Estimates, from a fitted model

Table. ML-estimated bandgap [eV].
VAg(BrO4)2, 2.20
Rb0.98Cs0.02Cl, 8.35
LiNiAsO4, 4.21
orthorhombic Ag2ZrCl2(SeO3)2 (#64), 3.12
Rb3Al6NO13, 5.31
Tl0.05TePb0.95, 0.32
CdBeS2, 3.60
Al1.28Ga0.72O3, 6.92
Rb4BiP3Se7, 1.54
B0.95P0.05, 2.29
Nd2CdS2O2 (P42/nmc), 3.05
Na2In2SiSe6, 2.64
InAgGeS4, 2.58
monoclinic Hf0.96V0.04O2 (#14), 4.22
Co2Pb0.02Hg0.98Ag8O8, 1.16
ZnTe0.9S0.1, 2.20
Zn3AgPS6, 2.86
CaGeP1.94As0.06O8, 6.10
SnIr1.95In0.05S5, 1.17
KCu1.92Ag0.08BiS3, 1.29
La6TeP2Cl4O23, 4.37
CsZn2BCl2O3, 6.34
Tl3GaSe3, 1.33
Hf17B8Cd12O58, 4.55
Zn0.4Cd0.6SnAs2, 0.42
Na3Dy3TmTlTe8, 1.60
tetragonal Na0.025InCu0.45Ag0.475Te2 (#122), 0.91
Li3MoO3N, 3.94
tetragonal BaAg4O3 (#130), 1.77
Sr4AlAgSe6, 2.63
trigonal NaEuSe2 (#164), 1.42
monoclinic BaP3C3SClO13 (#9), 5.82